amorphous Mg26.3Si10.2Al3.8Ta2.1O57.6 by ML-r²SCAN (remark: a learned potential made the glass) -> formation energy -2.94 eV/atom
amorphous Si19.5Al11.6Y5.1O63.9 by ML-r²SCAN (remark: a learned potential made the glass) -> formation energy -3.10 eV/atom
amorphous Si–La–O–N (28.4 at.% Si, 7.1 at.% La, 58.7 at.% O and 5.8 at.% N) by ML-r²SCAN (remark: a learned potential made the glass) -> formation energy -2.88 eV/atom
amorphous GeSiSbTeSe (atomic ratio Ge:Si:Sb:Te:Se = 37:13:7:23:20) by ML-r2SCAN+D3 (remark: a learned potential made the glass) -> formation energy 0.00 eV/atom
amorphous Sc51As44Ti5 oxynitride with 14% N by ML-r²SCAN (remark: a learned potential made the glass) -> formation energy -2.57 eV/atom
amorphous GaSbSe (atomic ratio Ga:Sb:Se = 11:5:84) by ML-r2SCAN+D3 (remark: a learned potential made the glass) -> formation energy -0.10 eV/atom
amorphous Si40As6Te54 by ML-r2SCAN+D3 (remark: a learned potential made the glass) -> formation energy 0.02 eV/atom
amorphous Si–Al–La–O–N (23 at.% Si, 14.7 at.% Al, 2 at.% La, 38.6 at.% O and 21.7 at.% N) by ML-r²SCAN (remark: a learned potential made the glass) -> formation energy -2.30 eV/atom
amorphous GeSbSe (atomic ratio Ge:Sb:Se = 18:12:70) by ML-r2SCAN+D3 (remark: a learned potential made the glass) -> formation energy -0.15 eV/atom
amorphous Al61Mg34Ta5 oxide by ML-r²SCAN (remark: a learned potential made the glass) -> formation energy -3.03 eV/atom
amorphous GaGeAs (atomic ratio Ga:Ge:As = 7:10:83) by ML-r2SCAN+D3 (remark: a learned potential made the glass) -> formation energy -0.10 eV/atom
amorphous AsTeSe3 by ML-r2SCAN+D3 (remark: a learned potential made the glass) -> formation energy 0.05 eV/atom
amorphous GeSiAs (atomic ratio Ge:Si:As = 7:73:20) by ML-r2SCAN+D3 (remark: a learned potential made the glass) -> formation energy -0.39 eV/atom
amorphous GeAs (atomic ratio Ge:As = 85:15) by ML-r2SCAN+D3 (remark: a learned potential made the glass) -> formation energy -0.10 eV/atom
amorphous Al13.3Sr11.3Si10Mg7.1O58.3 by ML-r²SCAN (remark: a learned potential made the glass) -> formation energy -3.12 eV/atom
amorphous Al21Y17.4Sr2O59.6 by ML-r²SCAN (remark: a learned potential made the glass) -> formation energy -3.41 eV/atom
amorphous Ta79Si21 oxide by ML-r²SCAN (remark: a learned potential made the glass) -> formation energy -2.89 eV/atom
amorphous SiAsTe (atomic ratio Si:As:Te = 16:52:32) by ML-r2SCAN+D3 (remark: a learned potential made the glass) -> formation energy 0.07 eV/atom
amorphous SiTeSe (atomic ratio Si:Te:Se = 42:42:16) by ML-r2SCAN+D3 (remark: a learned potential made the glass) -> formation energy -0.08 eV/atom
amorphous GeTeSe (atomic ratio Ge:Te:Se = 25:20:55) by ML-r2SCAN+D3 (remark: a learned potential made the glass) -> formation energy -0.10 eV/atom
amorphous Si–Sr–O–N (30.7 at.% Si, 6.7 at.% Sr, 51.3 at.% O and 11.3 at.% N) by ML-r²SCAN (remark: a learned potential made the glass) -> formation energy -2.61 eV/atom
amorphous As15Ge10Te75 by ML-r2SCAN+D3 (remark: a learned potential made the glass) -> formation energy 0.11 eV/atom
amorphous Al28.7Si6.8Ta2.3O62.3 by ML-r²SCAN (remark: a learned potential made the glass) -> formation energy -3.06 eV/atom
amorphous Y–Al–Ti–O–N (18 at.% Y, 18.4 at.% Al, 4.5 at.% Ti, 50.3 at.% O and 8.9 at.% N) by ML-r²SCAN (remark: a learned potential made the glass) -> formation energy -3.08 eV/atom
amorphous Si19.5Y10.5Al6.1O63.9 by ML-r²SCAN (remark: a learned potential made the glass) -> formation energy -3.21 eV/atom
amorphous GeTeSe (atomic ratio Ge:Te:Se = 26:9:65) by ML-r2SCAN+D3 (remark: a learned potential made the glass) -> formation energy -0.13 eV/atom
amorphous GaGeSbTeSe (atomic ratio Ga:Ge:Sb:Te:Se = 7:12:42:23:16) by ML-r2SCAN+D3 (remark: a learned potential made the glass) -> formation energy -0.06 eV/atom
amorphous As50Se28Te22 by ML-r2SCAN+D3 (remark: a learned potential made the glass) -> formation energy 0.06 eV/atom
amorphous Si13.6Y11.2Mg7.4Sc6.6O61.2 by ML-r²SCAN (remark: a learned potential made the glass) -> formation energy -3.33 eV/atom
amorphous AsS (atomic ratio As:S = 29:71) by ML-r2SCAN+D3 (remark: a learned potential made the glass) -> formation energy -0.01 eV/atom
amorphous GaGeSb (atomic ratio Ga:Ge:Sb = 23:18:59) by ML-r2SCAN+D3 (remark: a learned potential made the glass) -> formation energy -0.13 eV/atom
amorphous Sb oxynitride with 12% N by ML-r²SCAN (remark: a learned potential made the glass) -> formation energy -1.50 eV/atom